Compound	Space group	Functional	Result
tetragonal La3Mg4Sc	P4/mmm	ML-DFT-r2SCAN	modulus of hydrostatic compression 36 GPa
monoclinic AgNa2SbSe4	P21	ML-r2SCAN+rVV10 shifted to the HSE06 gap	static refractive index n(0) 2.55